Learned estimates of DFT results for known or invented materials (not calculations).

| formula | space group | method | E_form [eV atom⁻¹] |
|---|---|---|---|
| Zn2In2Te2AsP | No. 2 | ML-r²SCAN | -0.44 |